Estimates, from a fitted model

Columns: ML-estimated average volume per atom [Å³]; ML-estimated Young's modulus E [GPa]; ML-estimated total thermal conductivity [W/(cm K)]; ML-estimated bulk modulus B [GPa]
In$_2$La$_4$Pb$_4$S$_{13}$ (space group Pbam) is 25 74 0.0069 59
As9H6WO3 is 17.6 29 0.0258 17.8
DyMgTl is 25 100 0.0214 60
Sc$_3$Bi$_2$S is 23 100 0.139 70
AgTe$_6$Br$_{13}$ (space group P$\bar{1}$) is 33 18 0.00497 15.0
LiBiO6 (space group R3) is 12.4 67 0.0242 40.1
Sr2ZnAg2(SO)2 is 17.4 100 0.0149 73
MgY$_7$Si$_{12}$Co$_4$ (space group P4/m) is 17.7 180 0.053 108